Formula	Space group	Functional	Volume-normalised absorption cross-section of a small spherical particle in water over 400–700 nm [μm²/μm³]
HfVSe4	P2/m	ML-r2SCAN+rVV10	13.9